# Properties predicted by machine learning for materials that may not exist (not calculations)

Calculations on C5H6ClTi3Lu2 (P-1) with ML-r2SCAN+rVV10 yield an elastic modulus c66 of 43.8 GPa. With ML-r²SCAN, we obtain for MnScAlS4 (Imma) an elastic modulus c66 of 26.3 GPa. Calculations on Ag2CdSiTeS3 (Cm) with ML-r2SCAN+rVV10 yield an elastic modulus c66 of 9.0 GPa. Calculations on Nb2ReTe2S4 (Cm) with ML-r2SCAN+rVV10 yield an elastic modulus c66 of 34.5 GPa. With ML-r²SCAN, we obtain for SrZnZr2N4 (Cmcm) an elastic modulus c66 of 98.3 GPa. Calculations on SrCdSn (Pnma) with ML-r²SCAN yield an elastic modulus c66 of 26.0 GPa. With ML-r2SCAN+rVV10 and r2SCAN, we obtain for CsHgBr2 (I-42m) an elastic modulus c66 of 6.0 GPa. With ML-r2SCAN+U, we obtain for Sm2Co(SO4)2(TeO3)2 (Pbca) an elastic modulus c66 of 30.1 GPa. Calculations on CsSmGeS4 (P-1) with ML-r2SCAN+rVV10 and r2SCAN yield an elastic modulus c66 of 13.4 GPa. With ML-r²SCAN, we obtain for SrCaHf2O6 (Pmn21) an elastic modulus c66 of 95.6 GPa. With ML-r²SCAN, we obtain for SmYNiN2 (Pnma) an elastic modulus c66 of 88.9 GPa. Calculations on Ag3Ga4 (I4/mmm) with ML-r²SCAN yield an elastic modulus c66 of 25.3 GPa.